Rough figures, taken from calculations and perturbed at random.

Our approximate r²SCAN+rVV10 with HSE06 band edges estimate of the n-type Schottky barrier for P4/mbm Hf3Si2(100) on I-42d CuAlS2(101) (remark: this method failed a lab check: a barrier's change between two metals on one substrate) is about 0.95 eV.
The migration energy for two-dimensional diffusion in the (0 0 1) plane that approximate hybrid DFT (HSE06) assigns to ruthenium diffusing interstitially in hexagonal La2O3 (P-3m1, q=+1, unpaired electrons: 1) is 1.87 eV.
Question: For the niobium-tin pair (Nb_Hf–Sn_Hf) in monoclinic HfO2 (P21/c), what is the binding energy of the complex (neutral defects, positive if bound) in approximate hybrid DFT (HSE06)? Answer: -0.2 eV.
If you need the (+1/0) thermodynamic transition level above the valence band edge for the chlorine-chlorine pair (Cl_S–Cl_S) in 2H-WS2 (P63/mmc), approximate hybrid DFT (HSE06) gives about 1.29 eV.
With approximate DFT (r2SCAN), the (-3/-4) thermodynamic transition level above the valence band edge for the vacancy-vacancy pair (Vac_Zn–Vac_Zn) in ZnTe (remark: v_Zn–v_Zn can rearrange into a lower defect) is 1.61 eV.
Checked the approximate r²SCAN with HSE06 band edges n-type Schottky barrier for a film of MoP on β-Ga2O3 (100) (remark: this method failed its lab check) and got 1.5 eV.
When B substituting for Si in atomic layer 1 of the interface between amorphous Ti0.50Si0.50 and Si (site 2, coordinated by 2 Ti and 3 Si, sample 16) is treated with approximate HSE06+SOC, the ΔΦBn is about -0.03 eV.
System: a (11-22) GB in ruthenium decorated with S in void 1 and missing both its loosely packed and its tightly packed Ru atom; functional: approximate r²SCAN (VASP, on a learned potential's structure, cutoff ev: 450, mesh ang: 32, semicore: True); mean segregation energy ΔE_seg per point defect: about -1.59 eV.
The approximate DFT (r2SCAN) result for the binding energy of the complex (Mg_Al (q = -1) + H_i (q = +1) ⇌ (Mg_Al–H_i) (q = 0), positive if bound) of the magnesium-hydrogen pair (Mg_Al–H_i) in AlN is about 1.44 eV.
System: a cubic YPt3 (100)/orthorhombic MgB4 (101) stack (remark: this method failed a lab check: a barrier's change between two metals on one substrate); functional: approximate r²SCAN+rVV10 with HSE06 band edges; n-type Schottky barrier: 0.95 eV.
Using approximate hybrid DFT (HSE06), we find that the segregation energy from bulk GaAs for Te in place of As at the interface of Al0.5Ga0.5As on GaAs(001) (1.56×10¹⁴ per cm²) is about 0.05 eV.
